Machine-learning estimates, not calculations

## TiAl(001) deposited on CaGeN2(001)
ML-estimated r²SCAN+rVV10 results
remark: this method failed a lab check: work of separation
work of separation W_sep: 4.4 J/m^2

## Ti3SiC2(0001) deposited on InS(101)
ML-estimated r²SCAN+rVV10 results
remark: this method failed a lab check: work of separation
work of separation W_sep: 3.5 J/m^2

## BaAg5(10-10) deposited on AlTaO4(010)
ML-estimated r²SCAN+rVV10 results
remark: this method failed a lab check: work of separation
work of separation W_sep: 1.2 J/m^2

## Cmcm MgTi2O5(001) on P3121 AlAsO4(10-12)
ML-estimated r²SCAN+rVV10 results
work of separation W_sep: 1.5 J/m^2

## R-3m CsICl2(10-11) on Pnma YF3(010)
ML-estimated r²SCAN+rVV10 results
work of separation W_sep: 0.2 J/m^2

## Sc(0001) bonded to rock salt-type TiC(001)
ML-estimated r²SCAN+rVV10 results
remark: this method has passed no lab check, and failed one on pairs that react
work of separation W_sep: 3.2 J/m^2

## hexagonal La(0001) deposited on LaB6(111)
ML-estimated r²SCAN+rVV10 results
work of separation W_sep: 2.1 J/m^2

## Fm-3m CoSi2(110) on P-43m Cu3NbS4(110)
ML-estimated r²SCAN+rVV10 results
remark: this method failed a lab check: work of separation
work of separation W_sep: 1.2 J/m^2

## CuAu(101) bonded to lithium metasilicate-type Li2SiO3(100)
ML-estimated r²SCAN+rVV10 results
remark: this method failed a lab check: a work of adhesion's change between two substrates
work of separation W_sep: 0.5 J/m^2

## TiN(100) deposited on Nb3Sn(100)
ML-estimated r²SCAN+rVV10 results
work of separation W_sep: 2 J/m^2

## hexagonal NbN(10-11) deposited on PbTe(110)
ML-estimated r²SCAN+rVV10 results
remark: this method failed a lab check: work of separation
work of separation W_sep: 1.8 J/m^2

## Cmcm TaB(111) on P-421c Pd4S(110)
ML-estimated r²SCAN+rVV10 results
work of separation W_sep: 4.7 J/m^2

## Pm-3m NbIr3(110) on C2/c Nb2O5(100)
ML-estimated r²SCAN+rVV10 results
remark: this method failed a lab check: work of separation
work of separation W_sep: 2.3 J/m^2

## BaF2(110) deposited on Nd2O2S(0001)
ML-estimated r²SCAN+rVV10 results
work of separation W_sep: 0.6 J/m^2

## I4/mmm Gd2BiO2(001) on Pm-3m AuZn(100)
ML-estimated r²SCAN+rVV10 results
work of separation W_sep: 2.4 J/m^2

## CoAl(110) deposited on Co2MnGa(110)
ML-estimated r²SCAN+rVV10 results
work of separation W_sep: 5 J/m^2

## Mo3Si(110) deposited on PtS(101)
ML-estimated r²SCAN+rVV10 results
remark: this method failed a lab check: work of separation
work of separation W_sep: 3 J/m^2

## WO3(001) deposited on Ta2O5(110)
ML-estimated r²SCAN+rVV10 results
work of separation W_sep: 0.3 J/m^2

## Pm-3m TmIn3(100) on Pnma YCuS2(100)
ML-estimated r²SCAN+rVV10 results
remark: this method failed a lab check: work of separation
work of separation W_sep: 1 J/m^2

## LuRh2(110) deposited on CaTi2O4(001)
ML-estimated r²SCAN+rVV10 results
work of separation W_sep: 2.1 J/m^2

## Fm-3m SrS(100) on I41/amd HfSiO4(110)
ML-estimated r²SCAN+rVV10 results
work of separation W_sep: 0.5 J/m^2

## Pm-3m MgAu(110) on P-31c Ti3O(0001)
ML-estimated r²SCAN+rVV10 results
work of separation W_sep: 3 J/m^2

## P63/mmc Cr2AlC(0001) on P-3m1 Er2O2Se(0001)
ML-estimated r²SCAN+rVV10 results
remark: this method failed a lab check: work of separation
work of separation W_sep: 2.1 J/m^2

## Ti3SiC2(0001) deposited on VIr3(111)
ML-estimated r²SCAN+rVV10 results
work of separation W_sep: 5.7 J/m^2

## P-3m1 MgI2(0001) on P63mc PbI2(0001)
ML-estimated r²SCAN+rVV10 results
work of separation W_sep: 0.2 J/m^2

## FeNi(101) deposited on hexagonal Si3N4(10-10)
ML-estimated r²SCAN+rVV10 results
remark: this method failed a lab check: work of separation
work of separation W_sep: 2.9 J/m^2

## TiSe2(0001) deposited on Mo3Ga(111)
ML-estimated r²SCAN+rVV10 results
work of separation W_sep: 2.2 J/m^2

## I41/amd WB(001) on P63/mmc SrAgP(10-12)
ML-estimated r²SCAN+rVV10 results
remark: this method failed a lab check: work of separation
work of separation W_sep: 1.9 J/m^2

## Ir2P(111) deposited on GeSe(100)
ML-estimated r²SCAN+rVV10 results
remark: this method failed a lab check: work of separation
work of separation W_sep: 1.6 J/m^2

## R-3m As(0001) on P42/mnm GeO2(110)
ML-estimated r²SCAN+rVV10 results
remark: this method failed a lab check: work of separation
work of separation W_sep: 0.4 J/m^2

## Rb2S(111) deposited on OsSi(110)
ML-estimated r²SCAN+rVV10 results
work of separation W_sep: 0.8 J/m^2

## P-3m1 Sb2Te(0001) on I41/amd Mo2N(101)
ML-estimated r²SCAN+rVV10 results
work of separation W_sep: 2.8 J/m^2